- TaAs [I41md]: ML-DFT (r2SCAN) interband ε2 (1 eV) 27
- CrFeNi6 [P4/mmm]: ML-DFT (r2SCAN) interband ε2 (1 eV) 54
- Hf2YPt2AgIn3 [Amm2]: ML-DFT (r2SCAN) interband ε2 (1 eV) 33
- Hf2AlB2 [Cmmm]: ML-DFT (r2SCAN) interband ε2 (1 eV) 21
- PtRu3Sc2 [Pmc21]: ML-DFT (r2SCAN) interband ε2 (1 eV) 53
- Ag5Bi [Cmmm]: ML-DFT (r2SCAN) interband ε2 (1 eV) 37
- MgSc3Co2Ni6 [R-3m]: ML-DFT (r2SCAN) interband ε2 (1 eV) 51
- Mn4Rh5Zn [P4/mmm]: ML-r2SCAN+rVV10 interband ε2 (1 eV) 32
- SrAu10Bi [Pmmm]: ML-DFT (r2SCAN) interband ε2 (1 eV) 38
- Sc4NiRh2Ga [R-3m]: ML-DFT (r2SCAN) interband ε2 (1 eV) 20
- La7In2Ag4Pd8Rh [Cmmm]: ML-DFT (r2SCAN) interband ε2 (1 eV) 32
- Ca4RuZr [C2/c]: ML-DFT (r2SCAN) interband ε2 (1 eV) 32
- ordered Al0.5In0.5Ni3 [C2/m]: ML-DFT (r2SCAN) interband ε2 (1 eV) 42
- YLa2Al2 [Pmma]: ML-DFT (r2SCAN) interband ε2 (1 eV) 38
- Ca2Ag3Au4Ga [Pm]: ML-DFT (r2SCAN) interband ε2 (1 eV) 42
- NiMo3 [Fm-3m]: ML-DFT (r2SCAN) interband ε2 (1 eV) 62
- SrRh2Sn9 [P6/mmm]: ML-DFT (r2SCAN) interband ε2 (1 eV) 47
- Sc2Al3 [P4/mbm]: ML-DFT (r2SCAN) interband ε2 (1 eV) 31
- Zr3NiSc7 [C2/m]: ML-DFT (r2SCAN) interband ε2 (1 eV) 37
- Ti2Al2Ni5B5 [I4mm]: ML-DFT (r2SCAN) interband ε2 (1 eV) 35
- NdMnSi [P-4]: ML-DFT (r2SCAN) interband ε2 (1 eV) 27
- Ir2NiSn4 [Pmmn]: ML-DFT (r2SCAN) interband ε2 (1 eV) 28
- CuO8 [P-62m]: ML-DFT (r2SCAN) interband ε2 (1 eV) 3.7
- TiO2Po2 [C2/m]: ML-r2SCAN+rVV10 interband ε2 (1 eV) 7